Approximate values: calculated results with some random noise added.

This section concerns diffusion of the W_{Hf}-V_{Hf} complex in HfO2 (#29, polar orthorhombic, charge state -2), whose upper bound to the energy barrier for 2D migration in the (0 1 0) plane in approximate r2SCAN is about 3.35 eV.
Going by approximate r2SCAN, the upper bound on the 3D migration barrier for diffusion of the In_{La}-V_{La} complex in La2O3 (#164, hexagonal, charge state -3) should be about 1.80 eV.
Note on Ti migration by the interstitial mechanism in LaAlO3 (R-3c, rhombohedral, charge +2) (remark: At the highest saddle the closed shell isn't the lowest electronic state; If the spin changes on the way, to 2 unpaired electrons, the barrier in r2SCAN could be as low as 0.64 eV; If the spin changes on the way, to 2 unpaired electrons, the barrier in HSE06 could be as low as 0.59 eV): upper bound on the 3D migration barrier with approximate r2SCAN is 1.47 eV.
The entry for F migration by the interstitial mechanism in TiSi2 (Fddd, C54) records the approximate r2SCAN upper bound to the energy barrier for 2D migration in the (0 1 0) plane as about 0.9 eV.
